These calculated values have been blurred a little, so none is exact

With approximate HSE06, we obtain for a carbon atom occupying an oxygen site next to a vacant oxygen site in monoclinic HfO2 (remark: at or just beyond a band edge in HSE06) a ε(-2/-3) above the valence band maximum of 5.93 eV.